Calculated results with some random noise added

approximate HSE06 gives the N–B complex (N_C–B_Si) in 4H-SiC a complex binding energy (isolated defects minus complex) for (B_Si-N_C)[0] from B_Si[−] + N_C[+] of 0.81 eV. approximate HSE06 gives C on Al's site next to Y on Al's site in α-Al2O3 in R-3c (remark: C_Al–Y_Al(-4) has rearranged away from the named sites; the host may rearrange around C_Al–Y_Al(-4); the host may rearrange around C_Al(-3)) a complex binding energy (isolated defects minus complex) for (C_Al-Y_Al)[4−] from C_Al[3−] + Y_Al[0] + e⁻ of 2.8 eV. approximate HSE06 predicts that the Fe–Ge complex (Fe_i–Ge_Si) in Si has a complex binding energy (isolated defects minus complex) for neutral defects of 0.46 eV. approximate HSE06 gives the Sr–Nb complex (Sr_Hf–Nb_Hf) in monoclinic HfO2 in P21/c, #14 a complex binding energy (isolated defects minus complex) for (Nb_Hf-Sr_Hf)[−] from Nb_Hf[+] + Sr_Hf[2−] of 0.59 eV.